However they are worded, all statements below give machine-learned estimates of the named method's results, not calculations or measurements. Some random noise has been added.

Density functional theory with ML-r2SCAN+rVV10 puts the separation energy per unit area (after relaxation, impurity kept on the side that minimizes the energy) for Ag(001)/WSi2(001) (molybdenum disilicide structure) with Zr at an areal density of 8.7 nm^-2 between film and substrate (remark: this method has passed no lab check, and failed one on pairs that react) at 3.3 J/m2.
Result for the Rh(111)-on-lithiophosphate-type Li3PO4(110) interface carrying 2.6e14 B atoms per square centimetre (remark: this method failed a lab check: a work of adhesion's change between two substrates), ML-r2SCAN+rVV10 level, impurity-modified work of separation: 0.84 J/m².
According to ML-r2SCAN+rVV10, the relaxed work of separation (cost per unit area of detaching the film, with the impurity on the more favourable face) for Ni(001) bonded to rock salt-type TiN(001) with an amount of Mn equivalent to 0.46 ML in between (remark: this method has passed no lab check, and failed one on pairs that react) equals 3.5 J/m².
The predicted work of separation (relaxed, with the impurity staying on whichever surface gives the lower energy) for the Ba(110)/VC(110) (rock salt structure) interface after the addition of F at 5.5 atoms per nm² (remark: not checked against measurements), using ML-r2SCAN, is 1.87 J/m2.
Here the relaxed separation energy per unit area for an overlayer of Ni(111) on TaN-ended ε-TaN-type TaN(11-21) with H at 0.10 monolayer coverage at the buried interface (remark: not checked against measurements) is given by ML-r2SCAN as about 3.1 J/m².
Using ML-r2SCAN+rVV10, we find that the relaxed interfacial work of separation for the CuAu(101)/B-ended aluminium diboride-type NbB2(0001) interface with a sheet density of 1.2e15 Si atoms per cm² (remark: this method has passed no lab check, and failed one on pairs that react) is about 2.13 J/m2.
The entry for Nb2O5(111) (B-type pentoxide structure) covered first with H at an areal density of 3.0 nm^-2 and then with W(110) (remark: this method failed a lab check: a work of adhesion's change between two substrates) records the ML-r2SCAN+rVV10 work of separation as 1.7 J/m2.
The relaxed interfacial work of separation that ML-r2SCAN assigns to Cu3Au(111) bonded to CrB-type VB(101) with S at 0.42 monolayer coverage in between (remark: not checked against measurements) is about 0.7 J/m².
As for an overlayer of CuPd(110) on MgF2(101) (rutile structure) with Mn at an areal density of 10.8 nm^-2 at the buried interface (remark: not checked against measurements), the relaxed work of separation (impurity left on the energetically preferred surface) with ML-r2SCAN comes out at about 0.86 J/m².
Density functional theory with ML-r2SCAN puts the relaxed work of separation (impurity left on the energetically preferred surface) for an overlayer of Ni(001) on tetragonal zirconia-type ZrO2(101) with O at 9.9 atoms per nm² at the buried interface (remark: not checked against measurements) at about 0.80 J/m².
Evaluating the work of adhesion (energy per area to part the interface into relaxed surfaces, leaving the impurity where the energy is lower) for Cr(110) on Ta-ended tungsten carbide-type TaN(10-12) with S at a dose of 5.8e14 cm^-2 trapped beneath the film (remark: not checked against measurements) with ML-r2SCAN gives 3.1 J/m².
Modelling Sb(0001) on matlockite-type LaOBr(001) with S at a dose of 5.8e14 cm^-2 between them (remark: not checked against measurements) with ML-r2SCAN, one finds that the work of separation (relaxed, with the impurity staying on whichever surface gives the lower energy) is about 0.0 J/m².
